Please note that all values here are machine-learned estimates of the indicated method's results, not actual calculations or measurements. Some random noise has been added.

Going by ML-predicted r2SCAN, the segregation energy (dopant energy at the best interface site minus that inside the semiconductor) for the Co interstitial at the interface of Zn (hcp) on Si(111) (remark: an idealized interface) should be -1.4 eV.
In ML-predicted r2SCAN, the segregation energy (best interface site versus semiconductor bulk, negative values favour pile-up) associated with an interstitial Au atom at an interface site in the Hf2Cu/Si(001) stack (remark: an idealized interface) is about -3.84 eV.
Here the best-site segregation energy (interface minus semiconductor interior) for a single Na interstitial at the junction of ScPd3 and Si(001) (remark: an idealized interface) is given by ML-predicted r2SCAN as about -0.6 eV.
According to ML-predicted r2SCAN, the interface segregation energy for substitutional Si at the interface that Ge(110) forms with Hf (remark: an idealized interface) equals about -0.37 eV.
With exchange and correlation described by ML-predicted r2SCAN, the segregation energy (best interface site versus semiconductor bulk, negative values favour pile-up) for the F interstitial at the plane of contact between Pd2Ga (relaxed from COD 8102983) and Si(110) (remark: an idealized interface) is -0.9 eV.
[ML-predicted r2SCAN] The segregation energy per atom (most stable interface position minus a position inside the semiconductor) for an interstitial H atom in the interfacial region of NiSi2 (fluorite type)/SiGe(001) (remark: an idealized interface) is about -1.5 eV.
In the ML-predicted r2SCAN description of HfGe on Si(111) with substitutional Ge at the interface (remark: an idealized interface), the best-site segregation energy (interface minus semiconductor interior) is 0.0 eV.
In this work, the bulk-to-interface segregation energy for one Ta atom in an interstitial position at the interface between HfMo2 (relaxed from COD 1522747) and SiGe(001) (remark: an idealized interface) at the ML-predicted r2SCAN level is -3.0 eV.
If you need the dopant segregation energy (positive if the dopant prefers the semiconductor interior to every interface site) for Se occupying one Si site at an interface site in the Pd5B2 (relaxed from COD 1525620)/Si(111) stack (remark: an idealized interface), ML-predicted r2SCAN gives about -2.0 eV.
The ML-predicted r2SCAN value of the segregation energy per atom (most stable interface position minus a position inside the semiconductor) for Mn at an interstitial site at the plane of contact between V3Ge and Si(001) (remark: an idealized interface) is about -2.8 eV.
Note that the ML-predicted r2SCAN interface segregation energy for vanadium at an interstitial site at the interface between TiPdGe and Si(001) (remark: an idealized interface) is -2.6 eV.
For the amorphous SiO2/Si(001) interface with an interstitial Zr atom (remark: an idealized interface; a learned potential made the glass), the segregation energy (best interface site versus semiconductor bulk, negative values favour pile-up) at the ML-predicted r2SCAN level of theory is -0.18 eV.
The ML-predicted r2SCAN dopant segregation energy for a single Se atom replacing Si in the interfacial region of Ca/SiGe(110) (remark: an idealized interface) is -2.40 eV.
For the Bi-on-Si substitution placed at the HfH2-on-Si(001) interface (remark: an idealized interface), the ML-predicted r2SCAN bulk-to-interface transfer energy (dopant energy at the best interface site minus that in the semiconductor) is about -1.1 eV.
Estimated segregation energy (dopant energy at the best interface site minus that inside the semiconductor) for the Ca5Ge3/Si(110) heterointerface hosting interstitial B (remark: an idealized interface) (ML-predicted r2SCAN): -3.9 eV.
Our ML-predicted r2SCAN estimate of the segregation energy (best interface site versus semiconductor bulk, negative values favour pile-up) for a substitutional C atom sitting between the TaSi2 film and the Ge(110) surface (remark: an idealized interface) is about -1.0 eV.
